1. Sn<sub>7</sub>ThHf<sub>28</sub>Sb<sub>7</sub>P<sub>16</sub> (P-42m): ML-r²SCAN Drude plasma energy ħΩ_p 2.83 eV
2. TaNbWRu (F-43m): ML-r²SCAN Drude plasma energy ħΩ_p 3.97 eV
3. SnZn<sub>3</sub>Hf<sub>4</sub> (P-6m2): ML-r²SCAN Drude plasma energy ħΩ_p 3.40 eV
4. Al2Zn3Sn4Pt3 (Cmcm): ML-r²SCAN Drude plasma energy ħΩ_p 4.50 eV
5. GaCo<sub>3</sub>Nb<sub>2</sub> (P6<sub>3</sub>/mmc): ML-r²SCAN Drude plasma energy ħΩ_p 2.85 eV
6. NiSc<sub>2</sub>Si<sub>3</sub> (Pmmn): ML-r²SCAN Drude plasma energy ħΩ_p 3.18 eV
7. WCuIn (Cmcm): ML-r²SCAN Drude plasma energy ħΩ_p 3.91 eV
8. Zn<sub>3</sub>Pd<sub>2</sub>RhMg<sub>3</sub> (P-62m): ML-r²SCAN Drude plasma energy ħΩ_p 5.29 eV
9. Ga<sub>2</sub>In<sub>9</sub>Al<sub>6</sub>Sr<sub>2</sub> (P-62m): ML-r²SCAN Drude plasma energy ħΩ_p 5.02 eV
10. RhY<sub>4</sub>SSe<sub>2</sub> (P2/m): ML-r²SCAN+rVV10 Drude plasma energy ħΩ_p 2.89 eV
11. AlZrN2 (P4/mmm): ML-r²SCAN Drude plasma energy ħΩ_p 6.74 eV
12. Be<sub>2</sub>Ni (Fddd): ML-r²SCAN Drude plasma energy ħΩ_p 4.30 eV
13. Rh<sub>9</sub>Al<sub>3</sub>HfY<sub>2</sub>La<sub>3</sub> (F-43m): ML-r²SCAN Drude plasma energy ħΩ_p 3.18 eV
14. orthorhombic BaCaCuSi3 (Fmmm): ML-r²SCAN Drude plasma energy ħΩ_p 1.52 eV
15. Dy4Mg3ScPt4 (P4332): ML-r²SCAN Drude plasma energy ħΩ_p 2.16 eV
16. CrNiSe<sub>4</sub> (P-62m): ML-r²SCAN+rVV10 Drude plasma energy ħΩ_p 2.40 eV
17. Cu2ZnAl (P3m1): ML-r²SCAN Drude plasma energy ħΩ_p 7.32 eV
18. Ru<sub>7</sub>Si<sub>8</sub> (P2<sub>1</sub>/m): ML-r²SCAN Drude plasma energy ħΩ_p 2.48 eV
19. Cd<sub>2</sub>NiY<sub>6</sub> (P-62m): ML-r²SCAN Drude plasma energy ħΩ_p 2.46 eV
20. Zr3Co2Cu4 (C2/m): ML-r²SCAN Drude plasma energy ħΩ_p 2.74 eV
21. Sn<sub>3</sub>CuMg (Cmmm): ML-r²SCAN Drude plasma energy ħΩ_p 5.61 eV
22. HfZrSb<sub>2</sub>P<sub>2</sub>Rh<sub>2</sub> (P6<sub>3</sub>/mmc): ML-r²SCAN Drude plasma energy ħΩ_p 3.48 eV
23. SrPdSi (P213): ML-r²SCAN Drude plasma energy ħΩ_p 2.61 eV
24. Tl<sub>3</sub>Br<sub>2</sub>F<sub>2</sub> (P4/mmm): ML-r²SCAN+rVV10 Drude plasma energy ħΩ_p 2.42 eV